Wherever a method is named below, the value is a machine-learned estimate of what it would give, not a calculation or measurement. Some random noise has been added.

For a nearest-neighbor Sn_Ge–Ga_Ge pair in diamond-cubic germanium (Fd-3m), the surrogate hybrid DFT (HSE06) E_bind (neutral defects, energy cost of separating the pair) is -0.07 eV.
The entry for the Nb(Ge)-Zn(i) associate in diamond-cubic Ge records the surrogate hybrid DFT (HSE06) pairing energy for neutral defects (positive = bound) as 1.3 eV.
The surrogate hybrid DFT (HSE06) value of the trap binding energy (last interstitial only, all species neutral, positive if trapped) for interstitial vanadium held at a monovacancy with one In substituted in its first shell in diamond cubic Si (Fd-3m) is 2.37 eV.
With the surrogate hybrid DFT (HSE06) functional, the capture energy (drop in energy on adding one neutral interstitial to the neutral cluster) for interstitial tantalum bound to a dopant-vacancy complex of composition C4V in diamond cubic elemental silicon works out to 4.0 eV.
Density functional theory with surrogate hybrid DFT (HSE06) puts the cluster binding energy (isolated neutral vacancy and dopants minus the neutral cluster) for a dopant-vacancy complex of composition N2Sb2V in Ge at 6.57 eV.
In the surrogate hybrid DFT (HSE06) description of the Se(Si)-Cr(Si) complex in diamond cubic Si (No. 227), the E_bind (positive if bound) for neutral pair from neutral constituents is about 2.27 eV.
For reference, the surrogate hybrid DFT (HSE06) association energy for neutral pair from neutral constituents (energy cost of separating the pair) for a chromium-on-germanium substitution complexed with copper at an interstitial site in zincblende Si$_{0.5}$Ge$_{0.5}$ (compositionally ordered alloy) is 2.5 eV.
